# A fitted model's guesses for possibly hypothetical materials (not first-principles results)

Pnma ThS2(001) on I4/m Ba2CaWO6(112)
functional: ML-r²SCAN+rVV10 with HSE06 band edges
band offset VBM(ThS2) − VBM(Ba2CaWO6): 2.53 eV

Fm-3m MnS(100)/P213 ZrOS(110) junction
functional: ML-r²SCAN+rVV10 with HSE06 band edges
band offset VBM(MnS) − VBM(ZrOS): 1.21 eV

P4/nmm NaMgAs(101)/P-3m1 ZrS2(0001) junction
functional: ML-r²SCAN+rVV10 with HSE06 band edges
band offset VBM(NaMgAs) − VBM(ZrS2): 1.15 eV

R-3c Cr2O3(10-11)/P-4m2 HgCdTe2(001) [zincblende (100)] junction
functional: ML-r²SCAN+rVV10 with HSE06 band edges
band offset VBM(Cr2O3) − VBM(HgCdTe2): -1.78 eV

I-42d SiO2(001)/P4mm BaTiO3(110) junction
functional: ML-r²SCAN+rVV10 with HSE06 band edges
band offset VBM(SiO2) − VBM(BaTiO3): -1.92 eV

Pmc21 ScAlN2(010) [wurtzite (10-10)]/Ia-3 Lu2O3(110) junction
functional: ML-r²SCAN+rVV10 with HSE06 band edges
band offset VBM(ScAlN2) − VBM(Lu2O3): 1.84 eV

I4/mmm Sr3Ti2O7(001)/Pnnm InS(010) junction
functional: ML-r²SCAN+rVV10 with HSE06 band edges
band offset VBM(Sr3Ti2O7) − VBM(InS): 0.05 eV

Fm-3m Rb2S(111)/Fm-3m PbS(100) junction
functional: ML-r²SCAN+rVV10 with HSE06 band edges
band offset VBM(Rb2S) − VBM(PbS): -0.76 eV

Fm-3m RbBr(110)/Cmcm BaZnOS(010) junction
functional: ML-r²SCAN+rVV10 with HSE06 band edges
band offset VBM(RbBr) − VBM(BaZnOS): -1.41 eV

Pnma GeSe(001)/Fm-3m SrTe(100) junction
functional: ML-r²SCAN+rVV10 with HSE06 band edges
band offset VBM(GeSe) − VBM(SrTe): 0.23 eV

Cmcm CaPtO3(010)/Fm-3m Na2O(111) junction
functional: ML-r²SCAN+rVV10 with HSE06 band edges
band offset VBM(CaPtO3) − VBM(Na2O): 0.43 eV

F-43m VFeSb(110)/Pnma YCrO3(110) junction
functional: ML-r²SCAN+rVV10 with HSE06 band edges
band offset VBM(VFeSb) − VBM(YCrO3): 1.96 eV

F-43m GaAs(110)/Fm-3m Na2S(111) junction
functional: ML-r²SCAN+rVV10 with HSE06 band edges
band offset VBM(GaAs) − VBM(Na2S): 0.13 eV

F-43m ZnS(110)/R-3m Ca3Nb2O8(01-12) junction
functional: ML-r²SCAN+rVV10 with HSE06 band edges
band offset VBM(ZnS) − VBM(Ca3Nb2O8): 1.93 eV

R-3m RbTbSe2(10-14) on Fm-3m PbS(100)
functional: ML-r²SCAN+rVV10 with HSE06 band edges
remark: 4f levels left out
band offset VBM(RbTbSe2) − VBM(PbS): -0.75 eV

Pnma Zr3N4(100)/R-3m CaGa2As2(10-14) junction
functional: ML-r²SCAN+rVV10 with HSE06 band edges
band offset VBM(Zr3N4) − VBM(CaGa2As2): -2.29 eV